LuLa3O6 (space group #7), (111) face by ML-r²SCAN -> surface energy γ 0.92 J/m²
crystalline Ti3Mo/HfO2 gate stack by ML-r²SCAN (remark: a learned potential made the glass) -> unrelaxed interfacial separation energy per unit area 4.04 J/m²
Mg6RuIr5 (space group #10) by ML-r²SCAN -> ω_p 6.37 eV
a-SiO2/a-HfO2 (oxide layer: 75% Nd + 25% Nb) by ML-r²SCAN (remark: a learned potential made the glass; this method failed a lab check; the HfO2 is largely crystalline) -> threshold-voltage change (ΔV_TH) -0.431 V
cubic NbO(100)/hexagonal YSF(10-10) interface by ML-r²SCAN+rVV10 with HSE06 band edges (remark: this method failed a lab check) -> electron barrier height 0.54 eV
rubidium hexachlorozirconate (space group #225), neutral vacancy on the Cl sublattice, Cl-rich by ML-r²SCAN -> formation energy 4.10 eV
(SiO2)0.658(Al2O3)0.248(Y2O3)0.094 glass by ML-r²SCAN (remark: a learned potential made the glass) -> formation energy -3.11 eV/atom
monoclinic double perovskite Sr2InNbO6, W incorporated on the Nb sublattice by ML-HSE (remark: further charges may be stable) -> charge-state transition level (+/0) referenced to the VBM 4.03 eV
ordered In0.5Al0.5Sb (space group #160), Cr incorporated on the In sublattice by ML-DD-RSH-CAM (remark: further charges may be stable) -> charge-state transition level (0/−) referenced to the VBM 0.38 eV
β-Al0.5In0.5GaO3/β-Al0.75In0.25GaO3 on β-In0.25Ga1.75O3(010) by an ML model of a dielectric-dependent hybrid with spin–orbit coupling (remark: this method failed a lab check) -> conduction band offset of β-Al0.75In0.25GaO3 with respect to β-Al0.5In0.5GaO3 0.57 eV
Ga2Au7Se4S8 (space group #164) by ML-r²SCAN+rVV10 -> compression modulus 34.5 GPa
interface of β-Ga1.5Al0.5O3 with β-Al1.25In0.25Ga0.5O3 (substrate: β-Al1.5Ga0.5O3(001)) by an ML model of a dielectric-dependent hybrid with spin–orbit coupling (remark: this method failed a lab check) -> valence band offset of β-Al0.5Ga1.5O3 with respect to β-Al1.25In0.25Ga0.5O3 0.15 eV
ScGaHfO5 (space group #36) by ML-r²SCAN+rVV10 -> average electron effective mass 0.56 m₀
interface of GaSb0.5As0.5 with Al0.3125In0.6875As (substrate: GaAs(001)) by ML-HSE06 with spin–orbit coupling (remark: this method failed a lab check) -> conduction band offset of In0.6875Al0.3125As with respect to GaAs0.5Sb0.5 -0.34 eV
KRb3Se6O14 (space group #148), (10-14) face by ML-r²SCAN -> valence band maximum below the vacuum level 5.74 eV
Pt2InSe3 (space group #36), (100) face by ML-r²SCAN+rVV10 -> work function φ 5.16 eV